At the ML-r2SCAN level, Hf4Sc2Ag4Pd3 in P4mm shows a shear modulus of 52 GPa. According to ML-r2SCAN, V2GeOS2 in Cmc2_1 has a shear modulus of 39.9 GPa. According to ML-r2SCAN, SrRh2Ga2 in Ama2 has a shear modulus of 37.5 GPa. According to ML-r2SCAN+rVV10, NbSeOCl2 in P-1 has a shear modulus of 19.3 GPa.